Predictions of a model fitted to DFT for materials that may not exist:

Crystal  Space group  Method  Result
FePtInO5  Cm  ML-r2SCAN+U  predicted volume deformation potential of the minimum direct band gap -2.7 eV
C3H3NO2S2  P21/c  ML-r2SCAN+rVV10  density-of-states mass md* for holes 6 m_e
C6H7ClINO4  P-1  ML-r2SCAN+SOC  coefficient α of the SOC-induced valence-band spin splitting 0.000 eV Å
Cs3KNi2As2  Pm  ML-r2SCAN+SOC  coefficient α of the SOC-induced valence-band spin splitting 0.092 eV Å
Mn3FeCo4Sb2  R-3m  ML-r2SCAN  imaginary part of the interband dielectric function at 1 eV 14
Ba7FeSi4O16  P-1  ML-r2SCAN+U and HSE06  sub-bandgap reflectance 0.08
YRhBi  Pnma  ML-r2SCAN  Debye velocity 2.1 km s⁻¹
Sc8PSe4S3  R-3m  ML-r2SCAN  elastic stiffness C33 151 GPa
RbTbTa2O7  P1  ML-r2SCAN shifted to the HSE06 gap  Abbe number 36
Pt3In  P4/mbm  ML-r2SCAN  universal anisotropy index A^U 0.4
KBaZrTaO6  F-43m  ML-r2SCAN  cohesive energy of the solid 6.6 eV per atom
BaSrFeSi  R3m  ML-PBEsol  electronic DOS g(EF) 0.9 per eV per atom